A fitted model's guesses for materials that may not exist (not simulated directly).

Hf0.7Sn0.3O1.71N0.19 in contact with single-layer MoSe2 | ML-r2SCAN with hybrid band edges (remark: a learned potential made the glass; this method failed a lab check) | electron barrier: 0.69 eV
amorphous Lu0.6Y0.4O1.7 on GaSb | ML-r2SCAN with hybrid band edges (remark: a learned potential made the glass; this method failed a lab check) | electron barrier: 2.21 eV
Hf0.6La0.4O1.8 in contact with 4H-SiC | ML-r2SCAN with hybrid band edges (remark: a learned potential made the glass; this method failed a lab check) | electron barrier: 0.61 eV
N0.6Si0.4O2.3 in contact with 4H-SiC | ML-r2SCAN with hybrid band edges (remark: a learned potential made the glass; this method failed a lab check) | electron barrier: 2.33 eV
Si2Y2O7 in contact with InAs | ML-r2SCAN with hybrid band edges (remark: a learned potential made the glass; this method failed a lab check) | electron barrier: 4.08 eV
Al0.7Zr0.3O1.2N0.3 in contact with Ge | ML-r2SCAN with hybrid band edges (remark: a learned potential made the glass; this method failed a lab check) | electron barrier: 2.19 eV
TiSe2 in contact with 4H-SiC | ML-r2SCAN with hybrid band edges (remark: a learned potential made the glass; this method failed a lab check) | electron barrier: 0.11 eV
Rh2O3 in contact with GaN | ML-r2SCAN with hybrid band edges (remark: a learned potential made the glass; this method failed a lab check) | electron barrier: 0.52 eV
Ba0.6Ta0.4O1.6 in contact with Ga2AsP | ML-r2SCAN with hybrid band edges (remark: a learned potential made the glass; this method failed a lab check) | electron barrier: 1.46 eV
Ti0.8Ga0.2O1.38N0.35 in contact with 4H-SiC | ML-r2SCAN with hybrid band edges (remark: a learned potential made the glass; this method failed a lab check) | electron barrier: -0.63 eV
P0.9Y0.1O2.4 in contact with GaN | ML-r2SCAN with hybrid band edges (remark: a learned potential made the glass; this method failed a lab check) | electron barrier: 4.85 eV
Sc0.8Er0.2O1.5 in contact with single-layer MoS2 | ML-r2SCAN with hybrid band edges (remark: a learned potential made the glass; this method failed a lab check; 4f levels left out) | electron barrier: 3.01 eV
Al0.5Si0.5O1.07N0.46 in contact with InP | ML-r2SCAN with hybrid band edges (remark: a learned potential made the glass; this method failed a lab check) | electron barrier: 3.31 eV
Al0.6Si0.4O0.38N0.88 in contact with 4H-SiC | ML-r2SCAN with hybrid band edges (remark: a learned potential made the glass; this method failed a lab check) | electron barrier: 0.99 eV
amorphous Al0.8Si0.2O1.6 on GaN | ML-r2SCAN with hybrid band edges (remark: a learned potential made the glass; this method failed a lab check) | electron barrier: 3.05 eV
amorphous Si0.6Al0.4O1.54N0.17 on InSb | ML-r2SCAN with hybrid band edges (remark: a learned potential made the glass; this method failed a lab check) | electron barrier: 4.38 eV